Values estimated by a neural network for materials that may not exist

Q: What does ML-r2SCAN+U+rVV10 give for CsPbPuCl6 (C2) (remark: without LO-TO splitting)?
A: The highest optical phonon frequency at Γ is 244 1/cm.

Task: estimate the ML-r2SCAN result for Sr3ZnRu2O9 (P-3m1) (remark: without LO-TO splitting).
Answer: highest optical phonon frequency at Γ 790 1/cm

Q: What does ML-r2SCAN give for Rb3DyNb2O8 (P-3m1, no. 164) (remark: without LO-TO splitting)?
A: The highest optical phonon frequency at Γ is 923 1/cm.

Q: What does ML-PBE0 give for Li2ZrSeO6 (R3, no. 146) (remark: without LO-TO splitting)?
A: The highest optical phonon frequency at Γ is 806 1/cm.

Task: estimate the ML-r2SCAN result for SrCr2SnO6 (R3, no. 146) (remark: without LO-TO splitting).
Answer: highest optical phonon frequency at Γ 685 1/cm

Q: What does ML-r2SCAN+rVV10 give for Ca3AsSb (P21/c, no. 14) (remark: without LO-TO splitting)?
A: The highest optical phonon frequency at Γ is 247 1/cm.

Q: What does ML-r2SCAN give for iron diboride (Pnma, no. 62) (remark: without LO-TO splitting)?
A: The highest optical phonon frequency at Γ is 890 1/cm.

Task: estimate the ML-r2SCAN result for MoZn2 (P6422) (remark: without LO-TO splitting).
Answer: highest optical phonon frequency at Γ 276 1/cm

Task: estimate the ML-r2SCANh result for LiAl2VN4 (I-42m, no. 121) (remark: without LO-TO splitting).
Answer: highest optical phonon frequency at Γ 880 1/cm

Q: What does ML-r2SCAN+rVV10 give for CePuPaH3Br10 (P63/m, no. 176) (remark: without LO-TO splitting)?
A: The highest optical phonon frequency at Γ is 1270 1/cm.

Q: What does ML-r2SCAN give for Ti7Mn3Cu8Sn3Pd9 (Fdd2, no. 43) (remark: without LO-TO splitting)?
A: The highest optical phonon frequency at Γ is 268 1/cm.

Q: What does ML-r2SCAN+rVV10 give for K2GaBr3 (P-43m) (remark: without LO-TO splitting)?
A: The highest optical phonon frequency at Γ is 169 1/cm.

Q: What does ML-r2SCAN give for BiGeSbO6 (P312, no. 149) (remark: without LO-TO splitting)?
A: The highest optical phonon frequency at Γ is 690 1/cm.

Task: estimate the ML-r2SCAN+U result for BaBiFeTiO6 (Pmc21, no. 26) (remark: without LO-TO splitting).
Answer: highest optical phonon frequency at Γ 779 1/cm

Q: What does ML-r2SCAN give for Ti4NiSi (P4/mcc) (remark: without LO-TO splitting)?
A: The highest optical phonon frequency at Γ is 393 1/cm.

Q: What does ML-r2SCAN give for Sc2GaN (P63/mmc, no. 194) (remark: without LO-TO splitting)?
A: The highest optical phonon frequency at Γ is 518 1/cm.